# Surrogate-model predictions for real and hypothetical materials (not first-principles results)

Zr6Al3Zn3Ga5Ge6C4 in I4/mmm was studied in ML-r2SCAN, where its bulk modulus K equals 122 GPa.

Sc10Ni3Ge3 in P-62m was studied in ML-r2SCAN, where its shear elastic modulus equals 46.1 GPa.

Within ML-r2SCAN, a Mg7Ti2Co3CuAu5(010) slab in Cmmm is found to have a work function Φ of 4.01 eV.

CaSO4 in P2_1/c was studied in ML-r2SCAN, where its optical dielectric constant calculated with r2SCAN equals 2.70.